Surrogate-model predictions

Q: What does ML-HSE06 give for Hf on the Ge sublattice in the first coordination shell of Nb occupying one Ge site in hexagonal GeO2?
A: The energy lowering upon pairing, Hf_Ge(0) + Nb_Ge(+1) → Hf_Ge–Nb_Ge(+1) is 0.2 eV.

Task: estimate the surrogate HSE06 result for a single Re atom replacing Zn adjacent to the Si-on-In substitution in InGaZnO4 (P2/m) (an ordered alloy).
Answer: neutral-state association energy -0.17 eV

Q: What does surrogate HSE06 give for a H_i interstitial beside interstitial Cu in bixbyite Sc2O3?
A: The complex binding energy, Cu_i(-1) + H_i(-1) → Cu_i–H_i(-2) is 0.05 eV.

Task: estimate the surrogate HSE06 result for I on the O site paired with interstitial Be in alpha-Al2O3.
Answer: binding energy (positive if they attract) (I_O(+2) + Be_i(+2) → I_O–Be_i(+4)) -0.99 eV

Q: What does estimated HSE06 give for a complex of N at a C site and Te replacing a C atom in diamond?
A: The binding energy of the neutral pair is 2.58 eV.

Q: What does surrogate HSE06 give for the Zr_C-Be_i complex in 4H-SiC?
A: The binding energy (positive if they attract) (between neutral defects) is 0.78 eV.

Task: estimate the ML-estimated HSE06 result for Fe on Hf's site next to interstitial F in HfO2 (Pca21) (remark: shallow levels aren't counted).
Answer: +1/0 charge-state transition energy above the VBM 0.79 eV

Q: What does surrogate HSE06 give for C on O's site next to interstitial Fe in hexagonal La2O3?
A: The binding energy associated with C_O(+4) + Fe_i(+1) → C_O–Fe_i(+5) is 0.05 eV.

Task: estimate the ML-predicted HSE06 result for a complex of a N_O substitution and scandium substituting for silicon in quartz (SiO2) (P3221).
Answer: energy released by the reaction N_O(+1) + Sc_Si(+1) + h⁺ → N_O–Sc_Si(+3) 3.75 eV

Q: What does surrogate r2SCAN give for Fe on interstitial sites with charge +2 in TiO2 (anatase)?
A: The migration barrier is 0.81 eV.

Task: estimate the ML-predicted HSE06 result for the nearest-neighbour pair of interstitial Mn and the Fe_i defect in diamond cubic Si (Fd-3m) (remark: shallow levels aren't counted).
Answer: E_C − ε(+1/0) 0.12 eV

Task: estimate the ML-HSE06 result for As on Zr's site next to interstitial F in monoclinic ZrO2 (P21/c).
Answer: binding energy (positive if they attract) (As_Zr(+1) + F_i(0) → As_Zr–F_i(+1)) 0.31 eV